amorphous (SiO2)0.667(La2O3)0.293(Y2O3)0.04 by ML-r2SCAN (remark: a learned potential made the glass) -> formation energy per atom -3.38 eV per atom
junction between Cd0.8125Zn0.1875Se and Al0.125In0.875P grown on Zn0.125Cd0.875Se(001) by ML-HSE06 + spin-orbit coupling (remark: this method failed a lab check) -> VBO (Zn0.1875Cd0.8125Se − In0.875Al0.125P) -0.42 eV
4H-SiC(0001)/ScCo interface by ML-r2SCAN -> interfacial energy γ 1.52 J m-2
LaScPd2Al in I-4m2 by ML-r2SCAN -> free-carrier plasma frequency 3.69 eV
a-SiO2/(Be,W)Ox/a-HfO2 (Be:W = 50:50 in the interlayer) by ML-r2SCAN (remark: a learned potential made the glass; this method failed a lab check; the HfO2 is largely crystalline) -> Vt shift 0.010 V
Cmce BaB2Se6(001) on I-42m Zr3GeO8(101) by ML-r²SCAN+rVV10 with HSE06 band edges -> VBO (BaB2Se6 − Zr3GeO8) 1.68 eV
Ca1 Ga2 Mg1 N4 Zn1 in Pca21 by ML-LDA -> modulus of elasticity in shear 77 GPa
Al0.6875Ga0.3125As0.875P0.125/In0.125Al0.75Ga0.125As0.625P0.375 on AlAs0.25P0.75(001) by ML-HSE06 + spin-orbit coupling (remark: this method failed a lab check) -> VBO (Al0.6875Ga0.3125As0.875P0.125 − In0.125Al0.75Ga0.125As0.625P0.375) 0.14 eV
LaCdSbO in P4/nmm by ML-r2SCAN -> hole effective mass 0.34 m₀
Al1 N7 O2 Si5 Sr1 in P1 by ML-r2SCAN -> average electron effective mass 0.49 m₀
P42/mnm TiO2(110) on 4H SiC(11-20) by ML-r²SCAN+rVV10 with HSE06 band edges -> VBO (TiO2 − SiC) -1.67 eV
C10H10Na2O8S2 in P21/c, neutral vacant carbon site, C-rich conditions by ML-r2SCAN -> energy of formation 0.40 eV
Ag6 O4 Sr1 in Pnma by ML-r2SCAN -> modulus of elasticity in shear 12.8 GPa
amorphous In9Ge32Si21Te38 (at.%) by ML-r²SCAN+rVV10 (remark: a learned potential made the glass) -> ρ 5.00 g/cm^3
junction between β-Al0.25In0.5Ga1.25O3 and β-Ga1.5In0.5O3 grown on β-Ga2O3(010) by an ML model of a dielectric-dependent hybrid + spin-orbit coupling (remark: this method failed a lab check) -> CBO (β-In0.5Ga1.5O3 − β-Al0.25In0.5Ga1.25O3) -0.20 eV
O7 Os1 Sb2 in Pc, (010)-oriented surface by ML-r2SCAN -> surface formation energy 1.04 J m-2
Au5 Pd5 Sr2 in Pmmm by ML-r2SCAN -> formation energy per atom -0.54 eV per atom
amorphous SnO2-ZnO (molar ratio 95:5) by ML-r²SCAN+rVV10 (remark: a learned potential made the glass) -> Young's modulus E 127 GPa
Pd2 Sc1 Si1 in Cmcm by ML-r2SCAN -> predicted band-gap energy 0.00 eV
junction between PbGe0.75Ti0.25O3 and Ca0.5Pb0.5Hf0.25Ge0.75O3 grown on SrTiO3(001) by an ML model of a dielectric-dependent hybrid + spin-orbit coupling (remark: this method failed a lab check) -> VBO (PbTi0.25Ge0.75O3 − Ca0.5Pb0.5Hf0.25Ge0.75O3) -0.12 eV
3C-SiC(100)/Ti5Sn3 interface by ML-r2SCAN -> interfacial energy γ 1.56 J m-2
amorphous (Nb2O5)0.307(TiO2)0.409(Ta2O5)0.153(ZrO2)0.131 by ML-r²SCAN with HSE06's shift (remark: a learned potential made the glass; this method failed a lab check) -> predicted Tauc gap 4.19 eV
Ga26AlN27 in Fm-3m, (100) surface by ML-PBEsol -> ionization energy 4.71 eV
CaY2S4 in P2/m by ML-r2SCAN -> direction-averaged coefficient of linear thermal expansion (CLTE) at 300 K 11.2 ppm/K